Note: every value here is a machine-learned estimate of the named method's result; none was calculated or measured. Some random noise has been added.

The estimated HSE data give the binding energy (positive if they attract) (between neutral defects) for Cd on C's site next to N on C's site in C (Fd-3m) as about 5.3 eV.
Note that the estimated HSE complex binding energy (neutral defects, energy cost of separating the pair) for Bi on O's site next to Cd on Sr's site in tetragonal SrTiO3 (I4/mcm) is about 2.10 eV.
Q: What is the estimated HSE binding energy (positive if they attract) (between neutral defects) for a C interstitial next to a N interstitial in 2H-WSe2? A: 0.2 eV.
In estimated HSE, the complex binding energy (> 0 is attractive) for neutral pair from neutral constituents associated with a C substitutional on Al neighboring an interstitial Ti atom in θ-aluminium oxide (C2/m) is 5.0 eV.
For the F_O–H_O complex in cuprite Cu2O, the binding energy (positive if they attract) (between neutral defects) at the estimated HSE level of theory is 1.6 eV.
What does estimated HSE give for the complex binding energy for neutral pair from neutral constituents (> 0 is attractive) of a vacancy of O next to Pt on Si's site in Si2N2O (Cmc21)? 4.8 eV.
